Machine-learning estimates, not calculations

compound, space group, case, functional, remark, transition level ε(4−/2−) measured from the VBM [eV]
hafnium oxide, #29, pair made of a Hf vacancy and interstitial O, surrogate HSE06 hybrid DFT, shallow levels aren't counted, 2.31